Surrogate-model predictions

ML-estimated HSE06 gives Re at a site normally held by Ga paired with substitutional Mn on the Ga site at nearest-neighbour distance in wurtzite GaN a binding energy, neutral complex from neutral partners of 1.88 eV.
ML-HSE06 gives Mg substituting for Zr next to Zn at a Zr site in zircon, ZrSiO4 a stabilization energy of the pair in Mg_Zr(-1) + Zn_Zr(-1) → Mg_Zr–Zn_Zr(-2) of 0.59 eV.
surrogate HSE06 gives a complex of Si in place of one Hf atom and interstitial C in HfZrO4 (space group Pc) (an ordered alloy) a binding energy associated with Si_Hf(0) + C_i(+4) → Si_Hf–C_i(+4) of 2.2 eV.
ML-HSE06 predicts that a complex of one Hf atom in place of a host Sn atom and one P atom in place of a host Sn atom at nearest-neighbour separation in cassiterite (SnO2) has a binding energy (positive if they attract) (Fermi level at the valence band's top) of 0.28 eV.
estimated HSE06 predicts that Ta at a site normally held by Ge and Y substituting for Ge side by side in α-quartz GeO2 (space group P3121) has a binding energy associated with Ta_Ge(+1) + Y_Ge(-1) → Ta_Ge–Y_Ge(0) of 0.98 eV.
surrogate HSE06 gives C on O's site next to Si on O's site in hexagonal La2O3 a binding energy (positive if they attract) (C_O(-2) + Si_O(-2) → C_O–Si_O(-4)) of -0.3 eV.
surrogate HSE06 gives silver in place of one aluminum atom next to an I_O substitution in α-Al2O3 a reaction energy gain for Ag_Al(-1) + I_O(+1) → Ag_Al–I_O(0) of 1.77 eV.
estimated HSE06 predicts that a vacant N site immediately neighbouring the Li interstitial in β-Si3N4 has a binding energy (Fermi level at the conduction band's bottom) of 1.71 eV.
surrogate HSE06 predicts that I occupying one N site next to an extra H atom between lattice sites in cubic BN has a binding energy (positive if they attract) (between neutral defects) of 2.85 eV.
estimated HSE06 gives a P atom occupying a Ga site paired with a Zr_Ga substitution in monoclinic Ga2O3 a pair binding energy at total charge +3 of -0.52 eV.
surrogate HSE06 predicts that the first-neighbour pair formed by a single Al atom replacing Sc and interstitial Co in bixbyite Sc2O3 has a binding energy associated with Al_Sc(0) + Co_i(0) → Al_Sc–Co_i(0) of 0.48 eV.
ML-estimated HSE06 predicts that Be occupying one Al site and La at a site normally held by Al on neighbouring sites in zinc-blende AlAs has a binding energy (positive if they attract) (Be_Al(-1) + La_Al(0) + h⁺ → Be_Al–La_Al(0)) of 0.31 eV.
estimated HSE06 predicts that Ca substituting for Zn next to a Ni atom at an interstitial site in B4 ZnO has a complex binding energy with E_F at mid-gap of 0.12 eV.
surrogate HSE06 gives the I-on-O substitution next to Y substituting for Hf in monoclinic HfO2 a binding energy for I_O(+5) + Y_Hf(+1) → I_O–Y_Hf(+6) of 1.72 eV.
ML-predicted HSE06 predicts that an interstitial Cu atom with the Zn-on-Si substitution as its nearest neighbour in alpha-quartz SiO2 has a binding energy with the Fermi level at the valence band's top of 1.28 eV.
ML-estimated HSE06 gives germanium at a zirconium site beside a Ba_Zr substitution in monoclinic ZrO2 a binding energy (positive if they attract) (Ba_Zr(0) + Ge_Zr(0) → Ba_Zr–Ge_Zr(0)) of 1.46 eV.
ML-predicted HSE06 gives Be on Mg's site next to Ga on Mg's site in rock-salt MgO a pair binding energy (Be_Mg(0) + Ga_Mg(+1) → Be_Mg–Ga_Mg(+1)) of 0.21 eV.
ML-HSE06 predicts that the B_In substitutional defect directly beside the Na_i defect in bixbyite In2O3 has a stabilization energy of the pair in B_In(0) + Na_i(+1) → B_In–Na_i(+1) of 0.55 eV.
estimated HSE06 gives a single C atom replacing Ga with an extra Li atom between lattice sites as its nearest neighbour in zinc-blende GaAs a pair binding energy for a Fermi level at the conduction band's bottom of 0.79 eV.
surrogate HSE06 predicts that a single Nb atom replacing Si with a single C interstitial as its nearest neighbour in 4H-SiC has a charge-conserving binding energy for Nb_Si(-1) + C_i(-1) → Nb_Si–C_i(-2) of 1.75 eV.
ML-estimated HSE06 predicts that tungsten in place of one gallium atom paired with a hydrogen atom at an interstitial site in InGaZnO4 (space group P2/m) (an ordered alloy) has a complex binding energy with E_F at the conduction band's bottom of -0.19 eV.
ML-estimated HSE06 predicts that P on Si's site next to S on Si's site in zinc-blende SiGe (space group F-43m) (an ordered alloy) has a defect-pair binding energy for P_Si(+1) + S_Si(0) + e⁻ → P_Si–S_Si(0) of 0.35 eV.
ML-predicted HSE06 predicts that Ag on Si's site next to interstitial Li in diamond cubic Si (space group Fd-3m) has a charge-conserving binding energy for Ag_Si(-1) + Li_i(+1) → Ag_Si–Li_i(0) of 0.85 eV.
ML-predicted HSE06 predicts that the Si-on-O substitution directly beside Si occupying one Ti site in anatase TiO2 has an energy gain upon Si_O(+6) + Si_Ti(0) → Si_O–Si_Ti(+6) of 1.2 eV.